Surrogate-model predictions (not first-principles results):

compound; symmetry; system; theory; remark; result
AlGaZnSe4; Pmc21; -; ML-r²SCAN and r²SCAN+rVV10; -; static dielectric constant ε0 9
amorphous Si40Nb32Ba28 oxide; -; -; ML-r²SCAN+rVV10; a learned potential made the glass; modulus of elasticity in tension 54 GPa
Nd(HCO2)(BrO4)·H2O; P41; (110) slab; ML-r²SCAN+rVV10; 4f levels left out; ionization potential (IP) 7.1 eV
Th5Te6; P-3m1; Te vacancy (V_Te) diffusion, path: the easiest; ML-r²SCAN+rVV10 on a learned potential's paths; -; diffusion energy barrier 1.6 eV